Nd$_2$Na$_2$Si$_4$P$_8$O$_{31}$ (#146); ML-r2SCAN meta-GGA; bulk modulus B: 89 GPa
TcW$_{17}$MoSe$_{35}$ (#8); ML-r2SCAN+rVV10; bulk modulus B: 55 GPa
Rh$_2$MoZr$_3$ (#123); ML-r2SCAN meta-GGA; bulk modulus B: 168 GPa
InY$_3$Te$_2$ (#71); ML-r2SCAN+rVV10; bulk modulus B: 61 GPa
Zn$_3$Pt$_3$Rh$_2$ (#47); ML-r2SCAN meta-GGA; bulk modulus B: 213 GPa
GaAl$_3$Na$_4$Rb$_6$K$_2$P$_8$ (#72); ML-r2SCAN meta-GGA; bulk modulus B: 26.9 GPa
KCu3Ge4Si3S12 (P-43n); ML-r2SCAN+rVV10; bulk modulus B: 45.5 GPa
Pd$_9$ZrGe$_2$ (#141); ML-r2SCAN meta-GGA; bulk modulus B: 176 GPa